Surrogate-model predictions

Calculations on Pmmn RuB2(110) deposited on P4/mmm TiAlN2(001) [rock salt (100)] with ML-estimated r2SCAN+rVV10 yield a work of separation (WoS) of 2.58 J m-2.
With ML-estimated r2SCAN+rVV10, we obtain for I-43d Th3P4(110) deposited on P213 FeSi(110) a work of separation (WoS) of 2.74 J m-2.
Calculations on C2/m CuAl(11-2) on P63/m Ba4Ta2O9(10-10) with ML-estimated r2SCAN+rVV10 (remark: this method failed a lab check: work of separation) yield a work of separation (WoS) of 0.95 J m-2.
Calculations on R-3m UO2F2(0001) deposited on Fddd RuGa2(010) with ML-estimated r2SCAN+rVV10 yield a work of separation (WoS) of 0.63 J m-2.